Surrogate-model predictions for possibly hypothetical materials (not first-principles results)

Calculations on NiMnV2O7 (C2, no. 5) with ML-HSE06 yield an electronic contribution to the dielectric constant of 4.7. With ML-HSE06, we obtain for C28H22N8O6 (P-1) an electronic contribution to the dielectric constant of 3.1. With ML-HSE06, we obtain for AcGa(PO4)2 (P-3, no. 147) an electronic contribution to the dielectric constant of 2.9. With ML-r2SCAN, we obtain for Al6SbP5 (Cm, no. 8) a high-frequency dielectric constant ε_∞ (r2SCAN) of 7.9. Calculations on C19H14O3 (P4_3, no. 78) with ML-r²SCANh yield an electronic contribution to the dielectric constant of 2.9. Calculations on HgW2SbO9 (C2/c, no. 15) with ML-r2SCAN yield a high-frequency dielectric constant ε_∞ (r2SCAN) of 4.8. Calculations on Ba2Bi2O7 (Imma, no. 74) with ML-HSE06, on the structure from r²SCAN yield an electronic contribution to the dielectric constant of 4.7. With ML-r²SCAN and r²SCAN+rVV10, we obtain for Bi3Ir8Sb5Se6S2 (P-4b2) an electronic contribution to the dielectric constant of 19. Calculations on Mn4Os2C6S5O15 (C2/c) with ML-HSE06 yield an electronic contribution to the dielectric constant of 3.3. With ML-r²SCAN+U and HSE06, we obtain for V3Ag2O5F5 (C2, no. 5) an electronic contribution to the dielectric constant of 3.9. With ML-r2SCAN, we obtain for Li3TaO4 (I-43m, no. 217) an electronic contribution to the dielectric constant of 3.6. With ML-HSE06, on the structure from r²SCAN, we obtain for GdAlO3 (Pnma) an ε_∞ (HSE06) of 3.9. With ML-r2SCAN, we obtain for CsK4Tl3In6Te14 (R-3, no. 148) a high-frequency dielectric constant ε_∞ (r2SCAN) of 7.7. Calculations on MgBeO2 (Pca2_1, no. 29) with ML-r2SCAN yield a high-frequency dielectric constant ε_∞ (r2SCAN) of 2.9. With ML-r2SCAN, we obtain for HoSb3O9 (P2_1/m, no. 11) a high-frequency dielectric constant ε_∞ (r2SCAN) of 4.0. With ML-r2SCAN, we obtain for SrSiSnGe2O7 (P1, no. 1) an electronic contribution to the dielectric constant of 3.8.